Surrogate-model predictions

According to ML-predicted r2SCAN+rVV10, Cr<sub>3</sub>C<sub>2</sub> (100) [Pnma] on a WSe<sub>2</sub> (0001) [P6<sub>3</sub>/mmc] substrate (remark: this method failed a lab check: work of separation) has a work of separation of 1.36 J/m².
At the ML-predicted r2SCAN+rVV10 level, BaSnO<sub>3</sub> (110) [Pm-3m] on a CuI (100) [F-43m] substrate shows a work of separation of 0.75 J/m².
At the ML-predicted r2SCAN+rVV10 level, I41/a CaWO4(101) on Fm-3m CaF2(111) shows a work of separation of 0.63 J/m².
At the ML-predicted r2SCAN+rVV10 level, Fm-3m VN(100) on Pm-3m RbHgF3(100) (remark: this method failed a lab check: work of separation) shows a work of separation of 2.34 J/m².
According to ML-predicted r2SCAN+rVV10, R-3m Bi3Se4(0001) on Cmcm ZrSi(001) has a work of separation of 1.65 J/m².
According to ML-predicted r2SCAN+rVV10, I-42d ZnSnP2(101) on Fm-3m AgBr(110) has a work of separation of 0.83 J/m².
According to ML-predicted r2SCAN+rVV10, R3c BiFeO3(11-20) on Fm-3m PbTe(110) has a work of separation of 0.7 J/m².
At the ML-predicted r2SCAN+rVV10 level, LaAsTe (101) [Pnma] on a SrH<sub>2</sub> (011) [Pnma] substrate shows a work of separation of 0.95 J/m².
According to ML-predicted r2SCAN+rVV10, PdCoO<sub>2</sub> (0001) [R-3m] on a TiH<sub>2</sub> (112) [I4/mmm] substrate has a work of separation of 4.2 J/m².
According to ML-predicted r2SCAN+rVV10, Pnma IrSi(010) on F-43m BP(111)B (remark: this method failed a lab check: work of separation) has a work of separation of 2.82 J/m².
According to ML-predicted r2SCAN+rVV10, YAg (111) [Pm-3m] on a NiCl<sub>2</sub> (0001) [R-3m] substrate (remark: this method failed a lab check: work of separation) has a work of separation of 0.49 J/m².
According to ML-predicted r2SCAN+rVV10, I4/mmm WSi2(001) on Pm-3m HoMg(100) has a work of separation of 3.54 J/m².
According to ML-predicted r2SCAN+rVV10, Cu (100) [Fm-3m] on a CaMg<sub>2</sub>As<sub>2</sub> (10-11) [P-3m1] substrate (remark: this method failed a lab check: work of separation) has a work of separation of 1.34 J/m².
According to ML-predicted r2SCAN+rVV10, the Co (0001)/CaMoO<sub>4</sub> (112) interface (remark: this method failed a lab check: a work of adhesion's change between two substrates) has a work of separation of 0.87 J/m².
According to ML-predicted r2SCAN+rVV10, NbGa<sub>3</sub> (101) [I4/mmm] on a TbHg (100) [Pm-3m] substrate has a work of separation of 3.15 J/m².
According to ML-predicted r2SCAN+rVV10, YRh<sub>2</sub> (110) [Fd-3m] on an AlSb (110) [F-43m] substrate (remark: this method failed a lab check: work of separation) has a work of separation of 2.62 J/m².
According to ML-predicted r2SCAN+rVV10, Ti<sub>2</sub>C (100) [Fd-3m] on an AlB<sub>2</sub> (10-11) [P6/mmm] substrate has a work of separation of 3.13 J/m².
According to ML-predicted r2SCAN+rVV10, Nb<sub>3</sub>Al<sub>2</sub>C (110) [P4<sub>1</sub>32] on a SrZrN<sub>2</sub> (10-14) [R-3m] substrate (remark: this method failed a lab check: work of separation) has a work of separation of 1.79 J/m².
At the ML-predicted r2SCAN+rVV10 level, Bi<sub>2</sub>Ir<sub>2</sub>O<sub>7</sub> (100) [Fd-3m] on a Ba<sub>2</sub>ZrS<sub>4</sub> (001) [I4/mmm] substrate (remark: this method failed a lab check: work of separation) shows a work of separation of 1.22 J/m².
According to ML-predicted r2SCAN+rVV10, TaGe<sub>2</sub> (0001) [P6<sub>2</sub>22] on a RuP<sub>2</sub> (010) [Pnnm] substrate (remark: this method failed a lab check: work of separation) has a work of separation of 2.53 J/m².
According to ML-predicted r2SCAN+rVV10, Li (100) [Im-3m] on a CuAl<sub>2</sub> (110) [I4/mcm] substrate has a work of separation of 1.85 J/m².
According to ML-predicted r2SCAN+rVV10, DyH<sub>2</sub> (110) [Fm-3m] on a TaMoN (001) [P4/nmm] substrate has a work of separation of 1.69 J/m².
According to ML-predicted r2SCAN+rVV10, CsAu (110) [Pm-3m] on a CuGaS<sub>2</sub> (110) [I-42d] substrate has a work of separation of 0.71 J/m².
According to ML-predicted r2SCAN+rVV10, CdSnAs<sub>2</sub> (110) [I-42d] on an IrAs<sub>3</sub> (110) [Im-3] substrate has a work of separation of 1.61 J/m².